| formula | symmetry | theory | smallest intraband plasma frequency [eV] |
|---|---|---|---|
| RuTaNi6 | P-6m2 | ML-r2SCAN meta-GGA | 2.48 |
| Fe10 Ge2 Ir5 Mn6 Pd1 Zn12 | P3m1 | ML-r2SCAN meta-GGA | 2.55 |
| Ir2ZnSn2 | Pmmn | ML-r2SCAN meta-GGA | 3.84 |
| Ba3 In2 Pd4 Zn2 | P3̄m1 | ML-r2SCAN meta-GGA | 2.33 |
| Ag3 Al1 Si2 | Fmmm | ML-r2SCAN meta-GGA | 4.18 |
| Ga3 Mg3 Si4 Ti2 | R3̄ | ML-r2SCAN meta-GGA | 2.30 |
| Sb2 Sc6 Se5 Th1 | Pm | ML-r²SCAN+rVV10 | 2.19 |
| As2 Co2 Sr1 | P4/nmm | ML-r2SCAN meta-GGA | 1.78 |
| Pd2 Ti1 Y1 | P4/mmm | ML-r2SCAN meta-GGA | 2.97 |
| Cu6 Ge2 In2 La9 | I4mm | ML-r2SCAN meta-GGA | 1.47 |
| Ga9 La3 Zn2 | Immm | ML-r2SCAN meta-GGA | 3.40 |
| C3 Cd1 Rh2 Ti3 V6 | P1̄ | ML-r2SCAN meta-GGA | 1.66 |
| Ni6 Sb1 Se2 | I4mm | ML-r2SCAN meta-GGA | 1.71 |
| Er2 Ru2 Sn1 | C2/c | ML-r2SCAN meta-GGA | 1.48 |
| Ni1 O1 Pd1 | C2/m | ML-r2SCAN meta-GGA | 1.96 |
| Al3 Ir1 La1 | I4mm | ML-r2SCAN meta-GGA | 3.74 |
| Ca1 Cu4 Ga1 | Cmmm | ML-r2SCAN meta-GGA | 5.69 |
| In1 Ni1 Se3 Ti1 | P2₁/m | ML-r2SCAN meta-GGA | 0.81 |
| Co1 Fe2 Ga2 Rh1 Ti2 | P4̄m2 | ML-r2SCAN meta-GGA | 0.57 |
| Fe5 Ir1 | Cmmm | ML-r2SCAN meta-GGA | 4.99 |
| C9 Hf1 Sn1 Ta2 Zr9 | P4/mmm | ML-r2SCAN meta-GGA | 2.18 |
| In1 La1 Sr1 | Pnma | ML-r2SCAN meta-GGA | 0.44 |
| Sc12Nb8Ga3Si2P3C6 | P-3m1 | ML-r2SCAN meta-GGA | 1.12 |
| Li1 Nd1 O1 | P4/nmm | ML-r2SCAN meta-GGA | 1.74 |